# Surrogate-model predictions for possibly hypothetical materials (not simulated directly)

amorphous Sc33Zr26La25Ti16 oxide was studied in ML-r2SCAN+rVV10 (remark: a learned potential made the glass), where its Young's modulus equals 116 GPa.
glassy Ni₅₀Sr₁₉B₃₁ was studied in ML-r2SCAN (remark: a learned potential made the glass; the modulus is about 15% above a fully relaxed glass's), where its Young's modulus equals 74 GPa.
Within ML-r2SCAN+rVV10, Ga₆Se₂₁S₇₃ glass (remark: a learned potential made the glass) is found to have a Young's modulus of 11.5 GPa.
Si₃₈B₁₀C₂₁N₃₁ glass (at.%, 2.156 g/cc) was studied in ML-r2SCAN+rVV10 (remark: a learned potential made the glass), where its Young's modulus equals 154 GPa.